Source of all values: a machine-learned model estimating the named method's output, not calculations or measurements. Some random noise has been added.

The ML-predicted r²SCAN data give the minimum segregation energy (interface minus semiconductor interior, at the most favourable site) for the Os/SiGe(001) interface with Te substituting for Si (remark: an idealized interface) as -1.4 eV.
The Eb (isolated defects minus complex) for neutral pair from neutral constituents that ML-predicted HSE06 assigns to a gold–chlorine defect pair (Au_i–Cl_O) in corundum (Al2O3) is 2.8 eV.
For the S-on-Ge substitution at the interface that Ge(110) forms with Gd3Si5 (AlB2 type with ordered vacancies) (remark: an idealized interface), the segregation energy (negative when the best interface site is more stable than a site inside the semiconductor) at the ML-predicted r²SCAN level of theory is -4.5 eV.
Evaluating the pairing energy (positive if bound) for neutral pair from neutral constituents for a pair made of an interstitial copper atom and an arsenic dopant on a silicon site (Cu_i–As_Si) in zinc-blende GeSi (No. 216, compositionally ordered alloy) with ML-predicted HSE06 gives 0.0 eV.
Next is an interstitial Nb atom at the plane of contact between a-TiZrO4 and Ge(001) (remark: an idealized interface; a learned potential made the glass), where ML-predicted r²SCAN puts the best-site segregation energy (interface minus semiconductor interior) at -3.1 eV.
For a system consisting of Li on Si's site next to N on Si's site in zinc-blende SiGe (F-43m, an ordered alloy), the ML-predicted HSE06 binding energy of the complex (energy released on pairing) for neutral defects is 1.6 eV.
When the N interstitial located at the Si(110)/ZrH boundary (remark: an idealized interface) is treated with ML-predicted r²SCAN, the segregation energy (final minus initial energy as the dopant leaves the semiconductor interior for the best interface site) is about -2.85 eV.
In this work, the complex binding energy for neutral pair from neutral constituents (energy released on pairing) for the palladium-palladium pair (Pd_i–Pd_i) in quartz-type GeO2 at the ML-predicted HSE06 level is 2.5 eV.
The ML-predicted HSE06 functional places the binding energy (positive if they attract) (between neutral defects) for Ru on Ge's site next to S on Ge's site in diamond-cubic Ge (Fd-3m) at about 1.4 eV.
Within the ML-predicted HSE06 approximation, the binding energy (positive if they attract) (between neutral defects) for Ag(Zn)-Y(Zn) in cubic ZnS takes the value about 3.65 eV.
Entry for substitutional vanadium on the Si site neighboring the W interstitial in zircon (O4SiZr): ML-predicted HSE06 E_bind (neutral pair from neutral constituents, positive = bound) = 1.7 eV.
ML-predicted HSE06 interstitial-to-cluster binding energy for a cluster of two As substituted next to a vacancy in diamond-cubic Ge (Fd-3m) after capturing interstitial B (remark: all defects neutral): 4.2 eV.
Entry for the complex formed when one Mo atom in an interstitial position joins a dopant-vacancy complex of composition As2V in Ge (germanium): ML-predicted HSE06 trap binding energy (last interstitial only, all species neutral, positive if trapped) = 2.9 eV.
ML-predicted r2SCAN+rVV10 predicts the interfacial work of separation (both surfaces relaxed, impurity retained by the one that binds it more strongly) for the Bi(0001)/tungsten carbide-type TaN(10-10) boundary decorated with an amount of Si equivalent to 1.50 ML (remark: this method has passed no lab check, and failed one on pairs that react) to be about 0.8 J m⁻².
For Ba on Si's site next to Hf on Ge's site in zinc-blende SiGe (F-43m, an ordered alloy), the binding energy Eb (positive means attraction) for neutral pair from neutral constituents at the ML-predicted HSE06 level of theory is about 2.3 eV.
Going by ML-predicted r2SCAN+rVV10, the relaxed work of separation for MgO(110) covered first with 2.4 atoms/nm² of Cl and then with Ru(0001) (remark: this method failed a lab check: a work of adhesion's change between two substrates) should be 0.75 J m⁻².
